# Predictions of a model fitted to DFT for known or invented materials (not calculations)

[ML-r2SCAN meta-GGA] Mg5P4Ge4 [I4/m]: κ_min = 0.83 W m⁻¹ K⁻¹
[ML-r2SCAN meta-GGA] PdCoB [Pmn21] (remark: probably metallic, and in good metals electrons carry most of the heat): κ_min = 1.38 W m⁻¹ K⁻¹
[ML-r2SCAN meta-GGA] Ti5Si6 [Cmmm] (remark: probably metallic, and in good metals electrons carry most of the heat): κ_min = 1.66 W m⁻¹ K⁻¹
[ML-r2SCAN meta-GGA] CeAlFe2Ni4Br2 [Cm] (remark: probably metallic, and in good metals electrons carry most of the heat): κ_min = 0.631 W m⁻¹ K⁻¹